Estimated by a model fitted to DFT

Ti$_3$SiC$_2$(0001) [P6$_3$/mmc] on a LaRh(001) [Cmcm] substrate was studied in ML-estimated r2SCAN+rVV10, where its ideal work of separation (W$_{sep}$) equals 3.31 J/m².
LiGa(100) [Fd$\bar{3}$m] on a Sr(10$\bar{1}$0) [P6$_3$/mmc] substrate was studied in ML-estimated r2SCAN+rVV10, where its ideal work of separation (W$_{sep}$) equals 1.18 J/m².
Within ML-estimated r2SCAN+rVV10, the Ir(001)/Mo-terminated Mo$_3$Si(001) (A15 structure) interface (remark: this method has passed no lab check, and failed one on pairs that react) is found to have a separation work of 5.46 J/m².
NbB(010) [Cmcm] on a Ta$_4$AlC$_3$(0001) [P6$_3$/mmc] substrate was studied in ML-estimated r2SCAN+rVV10, where its ideal work of separation (W$_{sep}$) equals 4.77 J/m².
Co(0001) [P6$_3$/mmc] on a SrGa$_4$(103) [I4/mmm] substrate was studied in ML-estimated r2SCAN+rVV10, where its ideal work of separation (W$_{sep}$) equals 2.75 J/m².
Within ML-estimated r2SCAN+rVV10, TaC(100) [Fm$\bar{3}$m] on a NiSi$_2$(111) [Fm$\bar{3}$m] substrate is found to have an ideal work of separation (W$_{sep}$) of 2.2 J/m².
C2/m NbAs2(20-1) on C2/m MgMoO4(010) was studied in ML-estimated r2SCAN+rVV10 (remark: this method failed a lab check: work of separation), where its ideal work of separation (W$_{sep}$) equals 0.45 J/m².
Within ML-estimated r2SCAN+rVV10, ZrTe(10$\bar{1}$0) [P$\bar{6}$m2] on a La$_2$O$_2$S(01$\bar{1}$1) [P$\bar{3}$m1] substrate (remark: this method failed a lab check: work of separation) is found to have an ideal work of separation (W$_{sep}$) of 0.45 J/m².
Within ML-estimated r2SCAN+rVV10, TaSi$_2$(0001) [P6$_4$22] on a BaMg$_2$Sb$_2$(0001) [P$\bar{3}$m1] substrate (remark: this method failed a lab check: work of separation) is found to have an ideal work of separation (W$_{sep}$) of 1.78 J/m².
Within ML-estimated r2SCAN+rVV10, Hf$_2$Si(101) [I4/mcm] on a Pd$_7$Se$_4$(100) [P2$_1$2$_1$2] substrate is found to have an ideal work of separation (W$_{sep}$) of 3.93 J/m².
Within ML-estimated r2SCAN+rVV10, Pa(110) [I4/mmm] on a PdCoO$_2$(0001) [R$\bar{3}$m] substrate is found to have an ideal work of separation (W$_{sep}$) of 6.1 J/m².
Ti$_3$AlC(110) [Pm$\bar{3}$m] on a GaAs(110) [F$\bar{4}$3m] substrate was studied in ML-estimated r2SCAN+rVV10 (remark: this method failed a lab check: work of separation), where its ideal work of separation (W$_{sep}$) equals 3.55 J/m².
Within ML-estimated r2SCAN+rVV10, Ag$_2$O(110) [Pn$\bar{3}$m] on a TiS$_3$(10$\bar{1}$) [P2$_1$/m] substrate is found to have an ideal work of separation (W$_{sep}$) of 0.97 J/m².
the Ce(001)/WSi$_2$(101) (molybdenum disilicide structure) interface was studied in ML-estimated r2SCAN+rVV10 (remark: this method has passed no lab check, and failed one on pairs that react), where its separation work equals 3.32 J/m².
Within ML-estimated r2SCAN+rVV10, C2221 BaNb2O6(010) on Fd-3m Ca2Ta2O7(110) is found to have an ideal work of separation (W$_{sep}$) of 1.13 J/m².
CoSn$_2$(101) [I4/mcm] on a Ge(100) [Fd$\bar{3}$m] substrate was studied in ML-estimated r2SCAN+rVV10 (remark: this method failed a lab check: work of separation), where its ideal work of separation (W$_{sep}$) equals 1.37 J/m².
Within ML-estimated r2SCAN+rVV10, Pd$_2$Si(10$\bar{1}$0) [P$\bar{6}$2m] on a RbLuS$_2$(10$\bar{1}$4) [R$\bar{3}$m] substrate (remark: this method failed a lab check: work of separation) is found to have an ideal work of separation (W$_{sep}$) of 0.88 J/m².
Within ML-estimated r2SCAN+rVV10, MnPt(001) [P4/mmm] on an InSe(0001) [P6$_3$/mmc] substrate (remark: this method failed a lab check: work of separation) is found to have an ideal work of separation (W$_{sep}$) of 1.21 J/m².
TaSi$_2$(10$\bar{1}$0) [P6$_4$22] on a MoO$_2$(100) [P4$_2$/mnm] substrate was studied in ML-estimated r2SCAN+rVV10, where its ideal work of separation (W$_{sep}$) equals 2.27 J/m².
Within ML-estimated r2SCAN+rVV10, Cu(111) [Fm$\bar{3}$m] on a Sr$_3$SnO(100) [Pm$\bar{3}$m] substrate is found to have an ideal work of separation (W$_{sep}$) of 1.79 J/m².
Th(111) [Fm$\bar{3}$m] on a TaP(101) [I4$_1$md] substrate was studied in ML-estimated r2SCAN+rVV10, where its ideal work of separation (W$_{sep}$) equals 3.56 J/m².
Pm-3m NiAl(111) on P-3m1 Mg3Sb2(0001) was studied in ML-estimated r2SCAN+rVV10 (remark: this method failed a lab check: work of separation), where its ideal work of separation (W$_{sep}$) equals 2.25 J/m².
R3m NiS(11-20) on Fm-3m PbS(100) was studied in ML-estimated r2SCAN+rVV10 (remark: this method failed a lab check: work of separation), where its ideal work of separation (W$_{sep}$) equals 0.53 J/m².
Within ML-estimated r2SCAN+rVV10, BiNbO$_4$(010) [Pnna] on a MoSe$_2$(0001) [P6$_3$/mmc] substrate is found to have an ideal work of separation (W$_{sep}$) of 0.27 J/m².
Within ML-estimated r2SCAN+rVV10, Fe$_2$B(001) [I4/mcm] on a TaAs(001) [I4$_1$md] substrate is found to have an ideal work of separation (W$_{sep}$) of 5.52 J/m².
Within ML-estimated r2SCAN+rVV10, the Al(001)/Hf-terminated SrHfO$_3$(010) (orthorhombic perovskite structure) interface (remark: this method failed a lab check: a work of adhesion's change between two substrates) is found to have a separation work of 1.21 J/m².
Within ML-estimated r2SCAN+rVV10, V$_3$B$_2$(110) [P4/mbm] on a Ta$_2$AlC(0001) [P6$_3$/mmc] substrate is found to have an ideal work of separation (W$_{sep}$) of 6.04 J/m².
Within ML-estimated r2SCAN+rVV10, Ta$_2$B(101) [I4/mcm] on a ZrTe(10$\bar{1}$0) [P$\bar{6}$m2] substrate is found to have an ideal work of separation (W$_{sep}$) of 1.98 J/m².
LuMg(100) [Pm$\bar{3}$m] on a Ta$_2$C(01$\bar{1}$1) [P$\bar{3}$m1] substrate was studied in ML-estimated r2SCAN+rVV10, where its ideal work of separation (W$_{sep}$) equals 2.86 J/m².
the Ce(001)/B-terminated TaB$_2$(0001) (aluminium diboride structure) interface was studied in ML-estimated r2SCAN+rVV10 (remark: this method has passed no lab check, and failed one on pairs that react), where its separation work equals 4.31 J/m².
Within ML-estimated r2SCAN+rVV10, Pt$_2$Si$_3$(0001) [P6$_3$/mmc] on a Cs$_2$Se$_3$(110) [Cmc2$_1$] substrate (remark: this method failed a lab check: work of separation) is found to have an ideal work of separation (W$_{sep}$) of 0.65 J/m².
Within ML-estimated r2SCAN+rVV10, PtTe$_2$(0001) [P$\bar{3}$m1] on a Th$_3$N$_4$(0001) [R$\bar{3}$m] substrate (remark: this method failed a lab check: work of separation) is found to have an ideal work of separation (W$_{sep}$) of 0.74 J/m².